# ML estimates for real and hypothetical materials (not calculations)

1. LiPSe4 (C2/c, monoclinic): ML-HSE06 estimated band-gap energy 1.95 eV